Machine-learning estimates for possibly hypothetical materials (not simulated directly)

We ran ML-r2SCAN+rVV10 with HSE06 band edges on Pd(001) on KCl(001) (rock salt structure) and found that its n-type barrier height is 2.8 eV. When ZnAl₂O₄(001) covered by Ir(001) is calculated with ML-r2SCAN+rVV10 with HSE06 band edges, the n-type barrier height is 3.0 eV. We ran ML-r2SCAN+rVV10 with HSE06 band edges on MgF₂(110) covered by Cu(001) and found that its n-type barrier height is 2.8 eV. When Rh(111) on LiNbO3(11−20) (lithium niobate structure) is calculated with ML-r2SCAN+rVV10 with HSE06 band edges, the n-type barrier height is 1.4 eV. When CeO₂(111) covered by Re(0001) is calculated with ML-r2SCAN+rVV10 with HSE06 band edges, the n-type barrier height is 0.8 eV. When LiCl(110) covered by Ir(001) is calculated with ML-r2SCAN+rVV10 with HSE06 band edges, the n-type barrier height is 4.1 eV. We ran ML-r2SCAN+rVV10 with HSE06 band edges on CaF₂(110) covered by Ru(0001) and found that its n-type barrier height is 4.3 eV. When Nb₂O₅(111) covered by CuAu(101) is calculated with ML-r2SCAN+rVV10 with HSE06 band edges, the n-type barrier height is 0.7 eV.